Neural-network predictions for known or invented materials (not simulated directly)

- AlGaAs2(110) contacted by V2C: ML-r²SCAN with HSE06 band edges (remark: this method failed a lab check) electron barrier 0.70 eV